Learned estimates of DFT results for known or invented materials (not simulated directly)

ML-r2SCAN with HSE06 band edges run on IrSn2/Si(110) metal-semiconductor junction, with O segregation (remark: this method failed a lab check) finished: n-type Schottky barrier height = 0.66 eV
ML-r²SCAN run on W3Tc on a HfSiO4 substrate (remark: a learned potential made the glass) finished: ideal work of separation with unrelaxed surfaces = 1.76 J/m^2
ML-r2SCAN with hybrid band edges run on GaN covered by P0.5B0.5O0.33N0.78 (remark: a learned potential made the glass; this method failed a lab check) finished: ΔE_c (P0.5B0.5O0.33N0.78 relative to GaN) = 3.40 eV
an ML model of a dielectric-dependent hybrid + SOC run on Bi0.5Y0.5ScO3/BaZrO3 heterojunction, (001) orientation, at the in-plane lattice constant of NdGaO3 (remark: this method failed a lab check) finished: valence band offset (Y0.5Bi0.5ScO3 relative to BaZrO3) = 1.37 eV